Estimated by a model fitted to DFT

{"formula": "RbTbSe2 (10-14)/cuprous oxide (110) interface", "xc": "surrogate r2SCAN+rVV10", "work of separation [J/m²]": 1.15}
{"formula": "silicon ditelluride (01-11)/antimony (0001) interface", "xc": "surrogate r2SCAN+rVV10", "work of separation [J/m²]": 0.25}
{"formula": "manganese selenide (100)/CaZnF4 (001) interface", "xc": "surrogate r2SCAN+rVV10", "work of separation [J/m²]": 1.09}
{"formula": "copper dialuminide (211)/lead (100) interface", "xc": "surrogate r2SCAN+rVV10", "work of separation [J/m²]": 1.31}
{"formula": "zirconium ditelluride (0001)/zirconium monogermanide (001) interface", "xc": "surrogate r2SCAN+rVV10", "work of separation [J/m²]": 1.03}
{"formula": "Pm-3m TmAu(110) on P-31m Ta2N(10-10)", "xc": "surrogate r2SCAN+rVV10", "work of separation [J/m²]": 3.04}
{"formula": "Fm-3m Ag(111) on P4/mbm Nb3B2(110)", "xc": "surrogate r2SCAN+rVV10", "work of separation [J/m²]": 2.89}
{"formula": "lead (111) bonded to anti-CdI2-structured diniobium carbide (01−12)", "xc": "surrogate r2SCAN+rVV10", "remark": "this method has passed no lab check, and failed one on pairs that react", "work of separation [J/m²]": 2.1}
{"formula": "TiRu (100)/ScAlN2 (010) [wurtzite (10-10)] interface", "xc": "surrogate r2SCAN+rVV10", "remark": "this method failed a lab check: work of separation", "work of separation [J/m²]": 2.48}
{"formula": "copper dialuminide (211)/lanthanum scandate (111) interface", "xc": "surrogate r2SCAN+rVV10", "remark": "this method failed a lab check: work of separation", "work of separation [J/m²]": 1.63}
{"formula": "tin (100)/iridium oxide (100) interface", "xc": "surrogate r2SCAN+rVV10", "work of separation [J/m²]": 2.19}
{"formula": "LaMg3 (110)/bismuth (01-12) interface", "xc": "surrogate r2SCAN+rVV10", "work of separation [J/m²]": 1.5}
{"formula": "antimony (0001) bonded to BaO-terminated cubic perovskite-structured barium zirconate (001)", "xc": "surrogate r2SCAN+rVV10", "remark": "this method failed a lab check: a work of adhesion's change between two substrates", "work of separation [J/m²]": 0.33}
{"formula": "lanthanum monotelluride (100)/nickel ditelluride (0001) interface", "xc": "surrogate r2SCAN+rVV10", "work of separation [J/m²]": 1.33}
{"formula": "hafnium pentatelluride (010)/potassium bismuth sulfide (11-20) interface", "xc": "surrogate r2SCAN+rVV10", "remark": "this method failed a lab check: work of separation", "work of separation [J/m²]": 0.26}
{"formula": "F-43m ZrCoBi(110) on R-3 Ba2BiSbO6(10-14)", "xc": "surrogate r2SCAN+rVV10", "work of separation [J/m²]": 2.08}
{"formula": "Fm-3m TiN(100) on Ccce AuSn4(010)", "xc": "surrogate r2SCAN+rVV10", "work of separation [J/m²]": 0.88}
{"formula": "ThRh3 (100)/SrPd2 (100) interface", "xc": "surrogate r2SCAN+rVV10", "work of separation [J/m²]": 3.05}
{"formula": "indium (101)/SrNb4O6 (001) interface", "xc": "surrogate r2SCAN+rVV10", "work of separation [J/m²]": 0.9}
{"formula": "indium (101) bonded to gallium oxide (100) (β-gallia type)", "xc": "surrogate r2SCAN+rVV10", "remark": "this method failed a lab check: a work of adhesion's change between two substrates", "work of separation [J/m²]": 0.48}
{"formula": "LuRh2 (111)/lead metaantimonate (11-20) interface", "xc": "surrogate r2SCAN+rVV10", "remark": "this method failed a lab check: work of separation", "work of separation [J/m²]": 4.01}
{"formula": "osmium (0001) bonded to zirconia (111) (baddeleyite type)", "xc": "surrogate r2SCAN+rVV10", "remark": "this method failed a lab check: a work of adhesion's change between two substrates", "work of separation [J/m²]": 1.56}
{"formula": "NdPt2 (111)/tin (110) interface", "xc": "surrogate r2SCAN+rVV10", "work of separation [J/m²]": 2.61}
{"formula": "β-W (110)/zinc thiogallate (100) interface", "xc": "surrogate r2SCAN+rVV10", "remark": "this method failed a lab check: work of separation", "work of separation [J/m²]": 2.23}
{"formula": "xenon (111)/lithium phosphide (0001) interface", "xc": "surrogate r2SCAN+rVV10", "work of separation [J/m²]": 0.18}
{"formula": "P-6m2 MoP(10-11) on P-3m1 CaMg2N2(0001)", "xc": "surrogate r2SCAN+rVV10", "remark": "this method failed a lab check: work of separation", "work of separation [J/m²]": 1.96}
{"formula": "neodymium aluminate (11-20)/calcium titanate (001) interface", "xc": "surrogate r2SCAN+rVV10", "work of separation [J/m²]": 2.75}
{"formula": "zirconium nitride (100)/aluminum (100) interface", "xc": "surrogate r2SCAN+rVV10", "work of separation [J/m²]": 1.75}
{"formula": "titanium aluminide (101)/silicon (110) interface", "xc": "surrogate r2SCAN+rVV10", "remark": "this method failed a lab check: work of separation", "work of separation [J/m²]": 2.97}
{"formula": "aluminum arsenide (110)/BaMg2Bi2 (10-11) interface", "xc": "surrogate r2SCAN+rVV10", "work of separation [J/m²]": 0.57}
{"formula": "YGe (010)/AuZn (111) interface", "xc": "surrogate r2SCAN+rVV10", "work of separation [J/m²]": 2.39}
{"formula": "magnesium antimonide (01-11)/lead(II) oxide (100) interface", "xc": "surrogate r2SCAN+rVV10", "work of separation [J/m²]": 0.27}